Surrogate-model predictions

We ran estimated HSE06 on the B-Ta pair (BZr–TaHf) in HfZrO₄ (HZO) (space group #7) (ordered alloy phase) (remark: shallow levels aren't counted) and found that its E(3+/2+) - E_VBM is 0.44 eV.

We ran ML-predicted HSE06 on the Cu-Sr pair (CuAl–SrLa) in rhombohedral lanthanum aluminate (space group #167) and found that its E_b (neutral pair from neutral constituents, energy cost of separating the pair) is 0.5 eV.

When the F-O pair (F_As–Oᵢ) in zinc-blende aluminum arsenide is calculated with ML-predicted HSE06, the E_b (E_F at the CBM, energy cost of separating the pair) is 0.91 eV.

We ran ML-predicted HSE06 on interstitial Co next to interstitial K in h-BN (space group P63/mmc) (remark: shallow levels aren't counted) and found that its E(2+/1+) - E_VBM is 3.13 eV.

When the Mn-Mn pair (Mnᵢ–Mnᵢ) in silicon-I is calculated with estimated HSE06, the E_b ((Mnᵢ-Mnᵢ) (q = 0) formed from Mnᵢ (q = 0) + Mnᵢ (q = 0), energy cost of separating the pair) is 1.13 eV.

When the W-W pair (WIn–WIn) in bixbyite indium oxide (space group #206) is calculated with ML-predicted HSE06, the E_b ((W_In-W_In) (q = +5) formed from W_In (q = +3) + W_In (q = +3) + e⁻, energy cost of separating the pair) is -1.73 eV.

We ran estimated HSE06 on interstitial C next to interstitial Fe in monoclinic HfO2 (space group P21/c) (remark: shallow levels aren't counted) and found that its E(7+/6+) - E_VBM is 1.04 eV.

When the Ca-Y pair (CaCd–YCd) in zinc-blende cadmium telluride (space group #216) is calculated with ML-predicted HSE06, the E_b ((Ca_Cd-Y_Cd) (q = +1) formed from Ca_Cd (q = 0) + Y_Cd (q = +1), energy cost of separating the pair) is 0.02 eV.